Estimated by a model fitted to DFT

We ran surrogate r2SCAN+rVV10 on P6/mmm ThNi2(10-11) on Cmcm Pd3Te2(110) and found that its work of separation is 2.74 J/m².

We ran surrogate r2SCAN+rVV10 on PtSn2(111) on top of VH2(111) and found that its work of separation is 1.07 J/m².

When P63/mmc Cd(0001) on P213 PtAl(100) is calculated with surrogate r2SCAN+rVV10, the work of separation is 1.73 J/m².

When VB(010) on top of hexagonal MoTe2(0001) is calculated with surrogate r2SCAN+rVV10 (remark: this method failed a lab check: work of separation), the work of separation is 1.85 J/m².

We ran surrogate r2SCAN+rVV10 on P6/mmm NbB2(0001) on Cmcm CaTi2O4(001) and found that its work of separation is 2.65 J/m².

When TaC(100) on top of SrSn(001) is calculated with surrogate r2SCAN+rVV10, the work of separation is 1.07 J/m².

We ran surrogate r2SCAN+rVV10 on Ta5Si3(101) on top of WSe2(0001) (remark: this method failed a lab check: work of separation) and found that its work of separation is 0.99 J/m².

When Pt(111) on PbWO4(001) (scheelite structure) is calculated with surrogate r2SCAN+rVV10 (remark: this method failed a lab check: a work of adhesion's change between two substrates), the work of separation is 0.77 J/m².

We ran surrogate r2SCAN+rVV10 on P-3m1 Rb2PtC2(11-20) on P21 Te2O5(001) and found that its work of separation is 1.36 J/m².

When hexagonal NbN(10-10) on top of TlBiTe2(10-14) is calculated with surrogate r2SCAN+rVV10 (remark: this method failed a lab check: work of separation), the work of separation is 0.5 J/m².

When ScSe(100) on top of Ru5Si3(010) is calculated with surrogate r2SCAN+rVV10, the work of separation is 2.59 J/m².

When TiSi2(021) (Cmcm) on top of CoGa(110) is calculated with surrogate r2SCAN+rVV10, the work of separation is 2.77 J/m².

When the Ni(111)/MoSi2(110) interface is calculated with surrogate r2SCAN+rVV10 (remark: this method has passed no lab check, and failed one on pairs that react), the work of separation is 4.37 J/m².

When V6C5(0001) on top of Li(111) is calculated with surrogate r2SCAN+rVV10, the work of separation is 2.88 J/m².

We ran surrogate r2SCAN+rVV10 on rock-salt NbN(100) on top of Hf3Ge(100) and found that its work of separation is 2.99 J/m².

We ran surrogate r2SCAN+rVV10 on P6/mmm YGa2(0001) on P4/mmm K2PtCl4(001) (remark: this method failed a lab check: work of separation) and found that its work of separation is 2.33 J/m².

When P-3m1 Mg3Sb2(10-11) on Pnma TaVO5(100) is calculated with surrogate r2SCAN+rVV10, the work of separation is 0.66 J/m².

When Pmmn Ag3Sn(100) on P-62m SrP(10-10) is calculated with surrogate r2SCAN+rVV10 (remark: this method failed a lab check: work of separation), the work of separation is 1.27 J/m².

We ran surrogate r2SCAN+rVV10 on NbB(001) on top of CuAl(11-2) and found that its work of separation is 3.89 J/m².

We ran surrogate r2SCAN+rVV10 on Y2C(10-14) on top of CuCl(110) (remark: this method failed a lab check: work of separation) and found that its work of separation is 2.03 J/m².

We ran surrogate r2SCAN+rVV10 on NiSi2(111) on top of ThTe(110) and found that its work of separation is 1.97 J/m².

We ran surrogate r2SCAN+rVV10 on Ru(0001) on top of LiC(011) (remark: this method failed a lab check: work of separation) and found that its work of separation is 2.21 J/m².

When Mo3Ge(111) on top of AlB2(0001) is calculated with surrogate r2SCAN+rVV10, the work of separation is 4.08 J/m².

We ran surrogate r2SCAN+rVV10 on LuRh2(111) on top of ScSe(100) and found that its work of separation is 2.49 J/m².

We ran surrogate r2SCAN+rVV10 on FePt(101) on top of HfTe5(010) and found that its work of separation is 0.85 J/m².

When I4/mmm NbGa3(101) on Cmcm CrB(021) is calculated with surrogate r2SCAN+rVV10, the work of separation is 4.5 J/m².

We ran surrogate r2SCAN+rVV10 on I4/mcm Cr5B3(101) on P21/c Pd7Se2(10-1) and found that its work of separation is 4.13 J/m².

We ran surrogate r2SCAN+rVV10 on Hf3AlN(001) on top of BaSb2O6(11-20) (remark: this method failed a lab check: work of separation) and found that its work of separation is 4.04 J/m².

When YMg(100) on top of SrCN2(01-12) is calculated with surrogate r2SCAN+rVV10 (remark: this method failed a lab check: work of separation), the work of separation is 1.07 J/m².

We ran surrogate r2SCAN+rVV10 on Pnnm InS(010) on P63/m Si3N4(10-10) and found that its work of separation is 1.39 J/m².

We ran surrogate r2SCAN+rVV10 on NiSi2(110) on top of Cs2O(10-14) (remark: this method failed a lab check: work of separation) and found that its work of separation is 0.62 J/m².

When Ti5Te4(110) on top of PdTe(0001) is calculated with surrogate r2SCAN+rVV10, the work of separation is 1.45 J/m².